Estimated by a model fitted to DFT

HfO2 (Pca21), Pd atom at an interstitial site in the +2 charge state, polar orthorhombic by estimated HSE06 → energy barrier for diffusion (excluding formation) 2.23 eV
fluorite-type CoSi2, Ni on Si moving with a neighbouring V_Si by surrogate r2SCAN → migration barrier 1.7 eV
cuprite Cu2O, interstitial As carrying total charge +1 by estimated r2SCAN → migration enthalpy 0.67 eV
ZnO, N atom at an interstitial site, q = +3, wurtzite by ML-r2SCAN → hopping barrier for long-range diffusion 1.19 eV